Estimates from a network trained on simulations for possibly hypothetical materials (not calculations).

MoPt3 [#59] was studied in ML-r2SCAN (remark: without LO-TO splitting), where its maximum zone-center phonon frequency (no LO-TO splitting) equals 199 cm⁻¹.
Within ML-r2SCAN, Rb3AuH5 [P1] (remark: without LO-TO splitting) is found to have a maximum zone-center phonon frequency (no LO-TO splitting) of 1907 cm⁻¹.
Within ML-r2SCAN, Ca4OF6 [#186] (remark: without LO-TO splitting) is found to have a maximum zone-center phonon frequency (no LO-TO splitting) of 510 cm⁻¹.
Within ML-r2SCAN, GaTi2TaO8 [P21/m] (remark: without LO-TO splitting) is found to have a maximum zone-center phonon frequency (no LO-TO splitting) of 865 cm⁻¹.
Au3Ge5P6 [#217] was studied in ML-r2SCAN+rVV10 (remark: without LO-TO splitting), where its maximum zone-center phonon frequency (no LO-TO splitting) equals 401 cm⁻¹.
LaNi2P2 [#129] was studied in ML-r2SCAN (remark: without LO-TO splitting), where its maximum zone-center phonon frequency (no LO-TO splitting) equals 344 cm⁻¹.
Within ML-r2SCAN, CuTaSe3 [#166] (remark: without LO-TO splitting) is found to have a maximum zone-center phonon frequency (no LO-TO splitting) of 266 cm⁻¹.
PrRu2Si2 [#139] was studied in ML-r2SCAN (remark: without LO-TO splitting), where its maximum zone-center phonon frequency (no LO-TO splitting) equals 389 cm⁻¹.
Within ML-r2SCAN, SrAgP [P-62m] (remark: without LO-TO splitting) is found to have a maximum zone-center phonon frequency (no LO-TO splitting) of 240 cm⁻¹.
AgCoCrF6 [#163] was studied in ML-r2SCAN+U (remark: without LO-TO splitting), where its maximum zone-center phonon frequency (no LO-TO splitting) equals 557 cm⁻¹.
Within ML-r2SCAN+U, MgZn3Fe4Ag4F24 [#15] (remark: without LO-TO splitting) is found to have a maximum zone-center phonon frequency (no LO-TO splitting) of 584 cm⁻¹.
Cs3In2As3 [#67] was studied in ML-r2SCANh (remark: without LO-TO splitting), where its maximum zone-center phonon frequency (no LO-TO splitting) equals 217 cm⁻¹.
Within ML-r2SCAN+rVV10, Cs2Pb3(CO3)3F2 [P63/mmc] (remark: without LO-TO splitting) is found to have a maximum zone-center phonon frequency (no LO-TO splitting) of 1484 cm⁻¹.
Within ML-r2SCAN, Ba6Sr2GaGe2F24 [#2] (remark: without LO-TO splitting) is found to have a maximum zone-center phonon frequency (no LO-TO splitting) of 525 cm⁻¹.
ScZn4GaNi2B4 [#187] was studied in ML-r2SCAN (remark: without LO-TO splitting), where its maximum zone-center phonon frequency (no LO-TO splitting) equals 734 cm⁻¹.
Within ML-r2SCAN, Ba2YTcO6 [#225] (remark: without LO-TO splitting) is found to have a maximum zone-center phonon frequency (no LO-TO splitting) of 770 cm⁻¹.